Formula  Symmetry  Theory  Effective mass of holes [m_0]
UIBrAu  R3m  ML-r2SCAN+rVV10  6.1
Si3Ag2W3N6O20  C2/m  ML-r2SCAN  7.7